Compound & Symmetry & Method & Reflectance at the dip [%] \\
\hline
monoclinic CrSc₂ intermetallic & P2₁/c, monoclinic & ML-r²SCAN+rVV10 & 43.9 \\